Estimates from a network trained on simulations for known or invented materials (not simulated directly).

β-(AlxGa1−x)2O3 (x = 0.25)/β-(AlxIn1−x)2O3 (x = 0.75) interface grown on β-Al0.75Ga1.25O3(010)
functional: an ML model of a dielectric-dependent hybrid + spin-orbit coupling
remark: this method failed a lab check
hole barrier from β-Al0.5Ga1.5O3 into β-Al1.5In0.5O3: 0.30 eV